Learned estimates of DFT results for known or invented materials.

According to ML-HSE06 + SOC, In0.1875Ga0.8125Sb/InAs on GaSb(001) (remark: this method failed a lab check) has a valence band discontinuity ΔEv (positive if higher in In0.1875Ga0.8125Sb) of 0.64 eV.
At the ML-HSE06 + SOC level, the junction between AlGaAs (Al content 6.25%) and GaAs0.625P0.1875Sb0.1875 on In0.4375Ga0.5625As(001) (remark: this method failed a lab check) shows a valence band discontinuity ΔEv (positive if higher in Al0.0625Ga0.9375As) of -0.13 eV.
At the ML-HSE06 + SOC level, Zn0.1875Cd0.8125Se/GaSb on Zn0.125Cd0.875Se(001) (remark: this method failed a lab check) shows a valence band discontinuity ΔEv (positive if higher in Zn0.1875Cd0.8125Se) of -1.47 eV.
At the ML-HSE06 + SOC level, In0.1875Al0.8125As0.125P0.875/InAs0.25P0.75 on InP(001) (remark: this method failed a lab check) shows a valence band discontinuity ΔEv (positive if higher in In0.1875Al0.8125As0.125P0.875) of -0.23 eV.
At the ML-HSE06 + SOC level, the junction between InGaP (In content 75%) and InAlP (In content 56.25%) on InP(001) (remark: this method failed a lab check) shows a valence band discontinuity ΔEv (positive if higher in In0.75Ga0.25P) of 0.16 eV.
According to ML-HSE06 + SOC, the junction between GaAsP (P content 43.75%) and Al0.875Ga0.125As0.75P0.25 on Hg0.1875Mg0.8125S(110) (remark: this method failed a lab check) has a valence band discontinuity ΔEv (positive if higher in GaAs0.5625P0.4375) of 0.45 eV.
At the ML-HSE06 + SOC level, the junction between Al0.125Ga0.875As0.75Sb0.25 and InAlAs (In content 87.5%) on In0.5Al0.5As(001) (remark: this method failed a lab check) shows a valence band discontinuity ΔEv (positive if higher in Al0.125Ga0.875As0.75Sb0.25) of 0.20 eV.
At the ML-HSE06 + SOC level, the junction between AlAsSb (Sb content 50%) and GaAs on CdS(001) (remark: this method failed a lab check) shows a valence band discontinuity ΔEv (positive if higher in AlAs0.5Sb0.5) of -0.18 eV.